- K2PdSeS [Imm2]: ML-r2SCAN+rVV10 electron band mass 0.73 m0
- CdSO₄ [No. 15]: ML-r²SCAN electron band mass 0.47 m0